SrRhPtSn2 (P4/nmm) / ML-r2SCAN meta-GGA / maximum plasma frequency 4.51 eV
AgCoLa (Pmma) / ML-r2SCAN meta-GGA / maximum plasma frequency 2.77 eV
Sc7SBr12 (R-3) / ML-r²SCAN+rVV10 / maximum plasma frequency 1.02 eV
AuNb3 (Cmmm) / ML-r2SCAN meta-GGA / maximum plasma frequency 6.30 eV
Zn4Sc3Sr (P63/mmc) / ML-r2SCAN meta-GGA / maximum plasma frequency 3.63 eV
As2CuAl (P4mm) / ML-r2SCAN meta-GGA / maximum plasma frequency 6.95 eV
Te2SbS (Cm) / ML-r2SCAN meta-GGA / maximum plasma frequency 4.53 eV
ZnPtCa (I41md) / ML-r2SCAN meta-GGA / maximum plasma frequency 4.55 eV
Pt6Ir4In15Ti5La10 (Pmmn) / ML-r2SCAN meta-GGA / maximum plasma frequency 3.12 eV
YFe2Hf (P4mm) / ML-r2SCAN meta-GGA / maximum plasma frequency 3.76 eV
PtY2Dy3Se9 (P-62c) / ML-r2SCAN meta-GGA / maximum plasma frequency 3.47 eV
Sc3InCa4La2 (P-1) / ML-r2SCAN meta-GGA / maximum plasma frequency 1.65 eV
NiAlY3Ge4 (Cmcm) / ML-r2SCAN meta-GGA / maximum plasma frequency 3.51 eV
SrFeTe2Rh (C2/m) / ML-r2SCAN meta-GGA / maximum plasma frequency 1.78 eV
Sn2Ir3Sb (Cmcm) / ML-r2SCAN meta-GGA / maximum plasma frequency 5.78 eV
CdMg4Ge2 (Cmmm) / ML-r2SCAN meta-GGA / maximum plasma frequency 5.69 eV
Ir5Ti4Mg (P4/mmm) / ML-r2SCAN meta-GGA / maximum plasma frequency 5.28 eV
ScThGe (I4/mmm) / ML-r2SCAN meta-GGA / maximum plasma frequency 3.19 eV
ZnWRh2 (P4/mmm) / ML-r2SCAN meta-GGA / maximum plasma frequency 6.88 eV
Ta4GaC3 (P63/mmc) / ML-r2SCAN meta-GGA / maximum plasma frequency 4.33 eV
Pd4NbMg (C2/m) / ML-r2SCAN meta-GGA / maximum plasma frequency 5.54 eV
In2CuSe (R-3m) / ML-r2SCAN meta-GGA / maximum plasma frequency 6.01 eV
Zr5MgSn6 (Immm) / ML-r2SCAN meta-GGA / maximum plasma frequency 3.39 eV
Ir2WNb (Pmmm) / ML-r2SCAN meta-GGA / maximum plasma frequency 8.13 eV